Surrogate-model predictions

SiO2 [P3221], Se migration by the interstitial mechanism, α-quartz, charge -2
functional: surrogate r2SCAN
diffusion barrier: 0.49 eV

rock-salt MgO, Fe on interstitial sites in charge state +3
functional: estimated HSE06
hopping barrier for long-range diffusion: 0.76 eV

wurtzite BeO, Sb(i) in charge state +3
functional: ML-HSE06
diffusion barrier: 2.62 eV

InP, vacancy-assisted C on P sites (with V_P), q = +2, zinc-blende
functional: surrogate HSE06
diffusion barrier: 2.34 eV

C [Fd-3m], Mo hopping via vacancies, diamond-cubic, on C's site, paired with a vacancy of C, charge -2
functional: ML-r2SCAN
energy barrier for diffusion (excluding formation): 7.66 eV

zinc-blende GaP, diffusing F interstitials in the +1 charge state
functional: surrogate r2SCAN
diffusion barrier: 1.52 eV

HfO2 [Pca21], Re in interstitial configuration, q = +1, polar orthorhombic
functional: ML-HSE06
migration barrier: 2.74 eV

GaAs [F-43m], Cd migration by the vacancy mechanism, zinc-blende, on Ga's site, paired with a vacancy of Ga, charge -4
functional: estimated r2SCAN
diffusion barrier: 2.03 eV